# Surrogate-model predictions for materials that may not exist

When the (0001) face of GeNbO2 [R-3m, No. 166] is calculated with ML-RPBE, the RPBE-calculated adsorption energy E_ads for CH3 is 0.63 eV.

We ran ML-r2SCAN meta-GGA on the (023) surface of Y13As2 [P-1] and found that its E_vac − E_F is 3.21 eV.